Surrogate-model predictions

estimated r²SCAN+rVV10 run on Al(111) bonded to CuAl2-type Ni2B(101) (remark: this method has passed no lab check, and failed one on pairs that react) finished: work of separation = 4.07 J/m²
estimated r²SCAN+rVV10 run on Os(0001) on Li2SiO3(100) (lithium metasilicate structure) (remark: this method failed a lab check: a work of adhesion's change between two substrates) finished: work of separation = 0.61 J/m²
estimated r²SCAN+rVV10 run on R-3m MgAl2Se4(0001) on Fm-3m Mg2Ge(111) finished: work of separation = 0.29 J/m²
estimated r²SCAN+rVV10 run on β-Co(111) deposited on orthorhombic YGe3(001) finished: work of separation = 2.91 J/m²
estimated r²SCAN+rVV10 run on Pnna BiTaO4(010) on I4/mmm KAgO(101) finished: work of separation = 0.8 J/m²
estimated r²SCAN+rVV10 run on cubic ZrRu(100) deposited on orthorhombic WTe2(001) finished: work of separation = 1.84 J/m²
estimated r²SCAN+rVV10 run on Cu3Au-type VIr3(111) deposited on cubic LaH2(111) finished: work of separation = 2.91 J/m²
estimated r²SCAN+rVV10 run on Im-3m Mo(110) on Pm-3n Mo3Ge(110) finished: work of separation = 4.95 J/m²
estimated r²SCAN+rVV10 run on orthorhombic SrSn(001) deposited on cubic Ag2O(110) (remark: this method failed a lab check: work of separation) finished: work of separation = 2.58 J/m²
estimated r²SCAN+rVV10 run on Mn5Si3-type Y5Si3(0001) deposited on B2 TbZn(111) finished: work of separation = 2.6 J/m²
estimated r²SCAN+rVV10 run on MAX-phase Ti2GaN(10-10) deposited on cubic HfRu(100) finished: work of separation = 2.87 J/m²
estimated r²SCAN+rVV10 run on orthorhombic BiTaO4(010) deposited on B1 LiF(100) finished: work of separation = 0.24 J/m²
estimated r²SCAN+rVV10 run on Ag(001) on Ta2C(0001) (anti-CdI2 structure) (remark: this method has passed no lab check, and failed one on pairs that react) finished: work of separation = 3.27 J/m²
estimated r²SCAN+rVV10 run on rhombohedral Ni3C(11-23) deposited on orthorhombic Cr3C2(001) finished: work of separation = 4.56 J/m²
estimated r²SCAN+rVV10 run on cubic TiN(100) deposited on tetragonal BiOBr(001) (remark: this method failed a lab check: work of separation) finished: work of separation = 0.55 J/m²
estimated r²SCAN+rVV10 run on Sc(0001) bonded to CrB-type YSi(111) (remark: this method has passed no lab check, and failed one on pairs that react) finished: work of separation = 2.45 J/m²
estimated r²SCAN+rVV10 run on body-centered cubic Mo(110) deposited on monoclinic Ba2TiO4(010) (remark: this method failed a lab check: work of separation) finished: work of separation = 0.74 J/m²
estimated r²SCAN+rVV10 run on Au(001) bonded to ZrO2(110) (polar orthorhombic hafnia type) (remark: this method failed a lab check: a work of adhesion's change between two substrates) finished: work of separation = 1.04 J/m²
estimated r²SCAN+rVV10 run on Cmcm CaAg(010) on R-3m Bi(0001) finished: work of separation = 1.08 J/m²
estimated r²SCAN+rVV10 run on cubic AuZn(111) deposited on trigonal HfS2(0001) (remark: this method failed a lab check: work of separation) finished: work of separation = 0.63 J/m²
estimated r²SCAN+rVV10 run on tetragonal Sn(101) deposited on CsCl-type TiRe(100) finished: work of separation = 3.97 J/m²
estimated r²SCAN+rVV10 run on face-centered cubic Rh(100) deposited on cubic perovskite KMgH3(100) (remark: this method failed a lab check: work of separation) finished: work of separation = 1.15 J/m²
estimated r²SCAN+rVV10 run on NiAl(110) bonded to M′-fergusonite-type YTaO4(010) (remark: this method failed a lab check: a work of adhesion's change between two substrates) finished: work of separation = 0.68 J/m²
estimated r²SCAN+rVV10 run on P4/mmm FePt(001) on F-43m ZnSe(100) (remark: this method failed a lab check: work of separation) finished: work of separation = 1.86 J/m²
estimated r²SCAN+rVV10 run on A15 W(110) deposited on tetragonal Mo5Si3(110) finished: work of separation = 5.17 J/m²
estimated r²SCAN+rVV10 run on orthorhombic Ag2O3(010) deposited on monoclinic TaON(100) finished: work of separation = 1.91 J/m²
estimated r²SCAN+rVV10 run on hexagonal TiB2(0001) deposited on rhombohedral perovskite PrAlO3(10-14) (remark: this method failed a lab check: work of separation) finished: work of separation = 2.49 J/m²
estimated r²SCAN+rVV10 run on Pm-3n Nb3Sn(110) on Im-3m Na(110) finished: work of separation = 1.23 J/m²
estimated r²SCAN+rVV10 run on AgMg(110) on ZrO2(001) (tetragonal zirconia structure) (remark: this method failed a lab check: a work of adhesion's change between two substrates) finished: work of separation = 1.05 J/m²
estimated r²SCAN+rVV10 run on hexagonal Ru(0001) deposited on hexagonal CdS(11-20) (remark: this method failed a lab check: work of separation) finished: work of separation = 1.99 J/m²
estimated r²SCAN+rVV10 run on Fd-3m YIr2(100) on I4/mmm In(110) finished: work of separation = 2.69 J/m²
estimated r²SCAN+rVV10 run on face-centered cubic Ag(110) deposited on monoclinic Nb2Se(001) finished: work of separation = 1.23 J/m²